Estimates, from a fitted model

Each compound, then its ML-estimated high-frequency dielectric constant
GaVO4 = 4.11
Ba2As2O7 = 2.92
DyNMo2O8 = 3.89
NbInSi2Pb2O10 = 4.12
Ru2Li6S7 = 5.8
FeTm2S4 = 6.0
Y2C3S0.08N5.92 = 3.91
ZrS0.16O1.84 = 5.1
MgCsF3 = 2.07
HfNF = 4.94
TeI3 = 7.9
Pb3ZnNb2O9 = 5.9
B2Bi2Sc2SeO12 = 4.19
Co4B2O9 = 5.5
Ba2Ca2Fe12O22 = 4.64
Rb2Mg2Hf3O12 = 3.12
AgH = 7.6
TbDySi3O9 = 2.97
In2Bi4Sb4Pb9S24 = 12.0
SmAsMnSe = 9.2
Na3.7Ni0.8Zn0.2VO6 = 3.37
Pr0.09Hf0.91S1.9 = 7.1
WS1.6Se0.4 (space group P212121, orthorhombic) = 11.4
PrCsSe2 = 5.1